Estimates, from a fitted model

S$_3$N exhibits an ML-estimated volume modulus of 10.8 GPa.
> what's the room-temperature ML-estimated bulk modulus K of YbGa$_5$Ni intermetallic (No. 123)?
80 GPa
As for yttrium rhenium oxide (YRe$_2$O$_6$), its ML-estimated bulk modulus is 156 gigapascals.
Near room temperature, the ML-estimated incompressibility of KZn₂P₂HO₈ is 50 GPa.